# ML estimates (not calculations)

* BaW$_{2}$O$_{6}$ (Cmcm): ML-r2SCANh formation energy per atom -2.56 eV/atom
* La$_{4}$TaSiPd$_{12}$W$_{8}$ (I4/mmm): ML-DFT (r2SCAN) formation energy per atom -0.33 eV/atom